These calculated values have been blurred a little, so none is exact.

The approximate r2SCAN+rVV10 with HSE06 band edges functional places the conduction band lineup (CoAsS measured from ZnSe) for Pca21 CoAsS(010) on F-43m ZnSe(100) at -0.2 eV.
The value we adopt for the approximate r2SCAN (VASP, relaxed, k points: 4) segregation energy E_seg from the bulk of the C dopant occupying Si site 1 in layer 4 of an amorphous Ti0.62(Si,Ge)0.38 contact to Si0.5Ge0.5 (2 Ge and 2 Si nearest neighbors, sample 1) is about 0.05 eV.
Note on Co with Y in solid solution (450 K): Gibbs free energy of grain boundary segregation with approximate r²SCAN is -2.38 eV.
If you need the (2+/+) level relative to the valence band maximum for the P_Si–V_Zr pair in tetragonal ZrSiO4 (zirconium silicate) (I41/amd, No. 141) (remark: the host may rearrange around P_Si–v_Zr(+2); a lower state of P_Si–v_Zr(+2) may be missing; the host may rearrange around P_Si–v_Zr(+1); P_Si–v_Zr can rearrange into a lower defect), approximate r²SCAN gives 0.1 eV.
For the Mg-on-Al or Mg-on-Ga substitutional defect at the interface of Al0.25Ga0.75N on (0001) GaN (2.85 x 10^14 cm^-2), the approximate r²SCAN dopant energy on the Ga lattice site in the second Al0.25Ga0.75N atomic layer from the interface, relative to the primary interface site is about -0.01 eV.
The approximate HSE06 value of the metastable (2+/+) level relative to the valence band maximum for the W_In–O_i pair in bixbyite indium(III) oxide (Ia-3, No. 206) is 0.70 eV.
The entry for Si0.5Ge0.5 on Ge(001) with a substitutional Ga impurity (Ge or Si site) at the interface (1.55 x 10^14 cm^-2) (remark: the alloy is an ordered stand-in) records the approximate HSE06 impurity energy in bulk Si0.5Ge0.5 relative to bulk germanium as about 0.21 eV.
Going by approximate HSE06, the (0/-) level relative to the valence band maximum for Be on C's site next to interstitial H in C (Fd-3m) should be 0.64 eV.
Density functional theory with approximate r²SCAN puts the E_seg (relative to bulk GaAs) for the Al-on-Ga or Al-on-In substitutional defect at the interface of In0.5Ga0.5P on (001) GaAs (0.78 x 10^14 cm^-2) at -0.11 eV.
The valence band lineup (InAs0.0625P0.9375 measured from In0.8125Ga0.1875P) that approximate HSE06+SOC assigns to InAs0.0625P0.9375/In0.8125Ga0.1875P on InP(001) is about 0.0 eV.
For a system consisting of Al with Ti in solid solution (600 K), the approximate r²SCAN segregation energy at the most favourable site is about -0.49 eV.
Here the segregation energy per point defect for the Cu Σ27(115) GB with interstitial C at site 1 (2× supercell) is given by approximate r²SCAN as about -0.8 eV.
